Estimates, from a fitted model

# ML-estimated characteristic Debye temperature [K]; ML-estimated temperature of fusion [kelvins]; ML-estimated volume per atom [Å³]; ML-estimated total thermal conductivity [W/(m K)]
Rh17Se15 is 310, 1400, 16.8, 8.7
Au2LuSi2 is 250, 1500, 17.7, 28.1
GdZn0.93Ga0.07 is 230, 1200, 23, 11.7
AsPtZn is 220, 1200, 16.8, 12.8
In6LuSc6 is 260, 1500, 23, 17.0
CePd2Au4 (I4/mmm) is 190, 1400, 18.5, 25.4
Al3Ho5 is 250, 1400, 25, 2.83
Ce8Pd18P11 is 240, 1500, 17.5, 3.37